| Formula | Method | Remark | Result |
|---|---|---|---|
| interface between La2Sr2O5 and GaN | ML-r2SCAN with hybrid band edges | a learned potential made the glass; this method failed a lab check | conduction band offset of La2Sr2O5 with respect to GaN 1.4 eV |
| interface between Zr0.7Ta0.3O2.15 and GaAs | ML-r2SCAN with hybrid band edges | a learned potential made the glass; this method failed a lab check | conduction band offset of Zr0.7Ta0.3O2.15 with respect to GaAs 1.4 eV |
| interface between Al2Ba3 and GaN | ML-r2SCAN with hybrid band edges | a learned potential made the glass; this method failed a lab check | conduction band offset of Al2Ba3 with respect to GaN 0.7 eV |
| interface between NbYO4 and GaAs | ML-r2SCAN with hybrid band edges | a learned potential made the glass; this method failed a lab check | conduction band offset of NbYO4 with respect to GaAs 1.1 eV |
| interface between Si0.7B0.3O1.85 and Si | ML-r2SCAN with hybrid band edges | a learned potential made the glass; this method failed a lab check | conduction band offset of Si0.7B0.3O1.85 with respect to Si 3.4 eV |
| interface between SixZr1−xO2 (x = 0.6) and single-layer MoSe2 | ML-r2SCAN with hybrid band edges | a learned potential made the glass; this method failed a lab check | conduction band offset of Si0.6Zr0.4O2 with respect to MoSe2 1.9 eV |
| interface between Sn0.7Ta0.3O2.15 and GaN | ML-r2SCAN with hybrid band edges | a learned potential made the glass; this method failed a lab check | conduction band offset of Sn0.7Ta0.3O2.15 with respect to GaN -0.3 eV |
| amorphous Sm2O3 on monolayer WSe2 | ML-r2SCAN with hybrid band edges | a learned potential made the glass; this method failed a lab check; 4f levels left out | conduction band offset of Sm2O3 with respect to WSe2 2.5 eV |
| amorphous Lu0.6B0.4O1.5 on monolayer WSe2 | ML-r2SCAN with hybrid band edges | a learned potential made the glass; this method failed a lab check | conduction band offset of Lu0.6B0.4O1.5 with respect to WSe2 2.4 eV |
| amorphous Mg0.6Hf0.4O1.4 on GaN | ML-r2SCAN with hybrid band edges | a learned potential made the glass; this method failed a lab check | conduction band offset of Mg0.6Hf0.4O1.4 with respect to GaN 1.6 eV |
| interface between Zr0.6Sc0.4O1.8 and Si3Ge | ML-r2SCAN with hybrid band edges | a learned potential made the glass; this method failed a lab check | conduction band offset of Zr0.6Sc0.4O1.8 with respect to Si3Ge 1.5 eV |
| interface between Be0.5Hf0.5O0.91N0.39 and InP | ML-r2SCAN with hybrid band edges | a learned potential made the glass; this method failed a lab check | conduction band offset of Be0.5Hf0.5O0.91N0.39 with respect to InP 2.4 eV |
| amorphous Hf0.7Sr0.3Te1.7 on SiGe | ML-r2SCAN with hybrid band edges | a learned potential made the glass; this method failed a lab check | conduction band offset of Hf0.7Sr0.3Te1.7 with respect to SiGe 1.3 eV |
| amorphous Mg0.8In0.2O1.1 on Si | ML-r2SCAN with hybrid band edges | a learned potential made the glass; this method failed a lab check | conduction band offset of Mg0.8In0.2O1.1 with respect to Si 0.2 eV |
| interface between Lu2O3 and GaP | ML-r2SCAN with hybrid band edges | a learned potential made the glass; this method failed a lab check | conduction band offset of Lu2O3 with respect to GaP 1.2 eV |
| interface between Ho0.8Ta0.2O1.7 and 4H-SiC | ML-r2SCAN with hybrid band edges | a learned potential made the glass; this method failed a lab check; 4f levels left out | conduction band offset of Ho0.8Ta0.2O1.7 with respect to 4H-SiC 0.2 eV |
| interface between ZrxSn1−xO2 (x = 0.6) and 3C-SiC | ML-r2SCAN with hybrid band edges | a learned potential made the glass; this method failed a lab check | conduction band offset of Zr0.6Sn0.4O2 with respect to 3C-SiC 0.6 eV |
| interface between Ba0.6Si0.4O1.4 and Ga2AsSb | ML-r2SCAN with hybrid band edges | a learned potential made the glass; this method failed a lab check | conduction band offset of Ba0.6Si0.4O1.4 with respect to Ga2AsSb 2.6 eV |
| amorphous Ti0.9Tb0.1O1.95 on GaN | ML-r2SCAN with hybrid band edges | a learned potential made the glass; this method failed a lab check; 4f levels left out | conduction band offset of Ti0.9Tb0.1O1.95 with respect to GaN 0.7 eV |
| interface between Sr2Y2O5 and InGaP2 | ML-r2SCAN with hybrid band edges | a learned potential made the glass; this method failed a lab check | conduction band offset of Sr2Y2O5 with respect to InGaP2 1.4 eV |
| amorphous Ta0.9Ge0.1O2.45 on 4H-SiC | ML-r2SCAN with hybrid band edges | a learned potential made the glass; this method failed a lab check | conduction band offset of Ta0.9Ge0.1O2.45 with respect to 4H-SiC 0.4 eV |
| interface between Sc0.6Nd0.4O1.5 and Si | ML-r2SCAN with hybrid band edges | a learned potential made the glass; this method failed a lab check; 4f levels left out | conduction band offset of Sc0.6Nd0.4O1.5 with respect to Si 1.7 eV |
| interface between Ti0.6Al0.4O1.8 and single-layer MoS2 | ML-r2SCAN with hybrid band edges | a learned potential made the glass; this method failed a lab check | conduction band offset of Ti0.6Al0.4O1.8 with respect to MoS2 0.9 eV |
| interface between Ti0.6Sr0.4O1.6 and 4H-SiC | ML-r2SCAN with hybrid band edges | a learned potential made the glass; this method failed a lab check | conduction band offset of Ti0.6Sr0.4O1.6 with respect to 4H-SiC -0.1 eV |
| interface between La0.9Be0.1O1.45 and Ge7Sn | ML-r2SCAN with hybrid band edges | a learned potential made the glass; this method failed a lab check | conduction band offset of La0.9Be0.1O1.45 with respect to Ge7Sn 3.2 eV |
| amorphous Sc0.8Ta0.2O1.24N0.31 on SiGe | ML-r2SCAN with hybrid band edges, after melting in r2SCAN | this method failed a lab check | conduction band offset of Sc0.8Ta0.2O1.24N0.31 with respect to SiGe 1.5 eV |
| amorphous Ti0.7Zr0.3O2 on 4H-SiC | ML-r2SCAN with hybrid band edges | a learned potential made the glass; this method failed a lab check | conduction band offset of Ti0.7Zr0.3O2 with respect to 4H-SiC -0.3 eV |
| amorphous Tb2O3 on monolayer MoSe2 | ML-r2SCAN with hybrid band edges | a learned potential made the glass; this method failed a lab check; 4f levels left out | conduction band offset of Tb2O3 with respect to MoSe2 2.8 eV |
| interface between SiO1.71N0.19 and single-layer WSe2 | ML-r2SCAN with hybrid band edges | a learned potential made the glass; this method failed a lab check | conduction band offset of Si1O1.71N0.19 with respect to WSe2 2.2 eV |
| interface between Sm0.9Y0.1O0.91N0.39 and GaN | ML-r2SCAN with hybrid band edges | a learned potential made the glass; this method failed a lab check; 4f levels left out | conduction band offset of Sm0.9Y0.1O0.91N0.39 with respect to GaN 0.6 eV |
| amorphous Hf0.6Sc0.4N1.2 on 4H-SiC | ML-r2SCAN with hybrid band edges | a learned potential made the glass; this method failed a lab check | conduction band offset of Hf0.6Sc0.4N1.2 with respect to 4H-SiC -0.5 eV |
| interface between Si0.7Ca0.3O1.7 and single-layer WS2 | ML-r2SCAN with hybrid band edges | a learned potential made the glass; this method failed a lab check | conduction band offset of Si0.7Ca0.3O1.7 with respect to WS2 2.6 eV |